Rough figures, taken from calculations and perturbed at random

Calculations on a substitutional fluorine impurity at the oxygen site next to a substitutional silicon impurity at the scandium site in cubic Sc2O3 in Ia-3 with approximate HSE06 yield an Eb (EF at the CBM, positive means attraction) of 1.02 eV.
With approximate HSE06, we obtain for a substitutional aluminum impurity at the zirconium site next to a substitutional carbon impurity at the oxygen site in ordered Hf0.5Zr0.5O2 in Pc (an ordered alloy) (remark: the host may rearrange around Al_Zr–C_O(+5); Al_Zr–C_O(+5) may not be converged; the host may rearrange around C_O(+6); C_O(+6) may not be converged) an Eb ((Al_Zr-C_O) (q = +5) from Al_Zr (q = -1) + C_O (q = +6), positive means attraction) of 2.86 eV.